Approximate values from a learned model for materials that may not exist:

With ML-r²SCAN with HSE06 band edges, we obtain for a phosphorus vacancy (V_P) in LiRaPO4 (P31c) (remark: further charges may be stable) a charge-state transition level (0/-) referenced to the VBM of 3.0 eV.
Calculations on carbon incorporated on the nitrogen sublattice (C_N) in ZrZnPN (P3m1) with ML-HSE06 (remark: further charges may be stable) yield a charge-state transition level (0/-) referenced to the VBM of 0.0 eV.
With ML-HSE06, we obtain for yttrium incorporated on the tin sublattice (Y_Sn) in ordered ZnSn0.5Si0.5P2 (I-4) (remark: further charges may be stable) a charge-state transition level (0/-) referenced to the VBM of 0.1 eV.
Calculations on aluminum incorporated on the germanium sublattice (Al_Ge) in Cu2ZnGeS4 (Pmn21) with ML-HSE06 (remark: further charges may be stable) yield a charge-state transition level (0/-) referenced to the VBM of 0.1 eV.
Calculations on interstitial H in LuNbO4 (C2/c) with ML-HSE06 (remark: further charges may be stable) yield a charge-state transition level (0/-) referenced to the VBM of 4.3 eV.
Calculations on a magnesium-on-aluminum antisite defect (Mg_Al) in La3MgAl7Se9S7 (P63) with ML-r²SCAN+rVV10 with HSE06 band edges (remark: further charges may be stable) yield a charge-state transition level (0/-) referenced to the VBM of 0.8 eV.
Calculations on N on Te's site in TeO2 (P41212) with ML-r²SCAN with HSE06 band edges (remark: further charges may be stable) yield a charge-state transition level (0/-) referenced to the VBM of 1.3 eV.
With ML-HSE06, we obtain for lithium incorporated on the zinc sublattice (Li_Zn) in ordered Cd0.125Zn0.875Se (F-43m) (remark: further charges may be stable) a charge-state transition level (0/-) referenced to the VBM of 0.1 eV.
With ML-HSE06, we obtain for an aluminum vacancy (Vac_Al) in AlVO4 (P-1) (remark: further charges may be stable) a charge-state transition level (0/-) referenced to the VBM of 1.6 eV.
With ML-r²SCAN with HSE06 band edges, we obtain for phosphorus incorporated on the tellurium sublattice (P_Te) in BaGeTeO6 (P312) (remark: further charges may be stable) a charge-state transition level (0/-) referenced to the VBM of 2.2 eV.
Calculations on oxygen incorporated on the tellurium sublattice (O_Te) in ordered CuAlTe0.5S1.5 (C2) with ML-r²SCAN with HSE06 band edges (remark: further charges may be stable) yield a charge-state transition level (0/-) referenced to the VBM of 2.1 eV.
Calculations on lithium incorporated on the magnesium sublattice (Li_Mg) in AgMg2AlSe4 (I-42m) with ML-DD-RSH-CAM (remark: further charges may be stable) yield a charge-state transition level (0/-) referenced to the VBM of 0.9 eV.
Calculations on a cesium-on-antimony antisite defect (Cs_Sb) in Cs3YBiSb (Pccm) with ML-HSE06 (remark: further charges may be stable) yield a charge-state transition level (0/-) referenced to the VBM of 1.0 eV.
With ML-r²SCAN+rVV10 with HSE06 band edges, we obtain for Ga on Te's site in TlGaTe2 (C2/c) (remark: further charges may be stable) a charge-state transition level (0/-) referenced to the VBM of 0.6 eV.
Calculations on a strontium-on-arsenic antisite defect (Sr_As) in Sr3AsP2 (P-62m) with ML-r²SCAN with HSE06 band edges (remark: further charges may be stable) yield a charge-state transition level (0/-) referenced to the VBM of 0.8 eV.
With ML-r²SCAN with HSE06 band edges, we obtain for a tin vacancy (V_Sn) in Sn2O(CN2) (Pccn) (remark: further charges may be stable) a charge-state transition level (0/-) referenced to the VBM of 0.0 eV.